Estimated by a model fitted to DFT

Formula	Space group	Case	Theory	Remark	Thermodynamic -2/-3 level above the valence band [eV]
monoclinic HfO2	P21/c	As-on-Hf substitution next to a vacant O site	ML-estimated HSE06	shallow levels aren't counted	4.79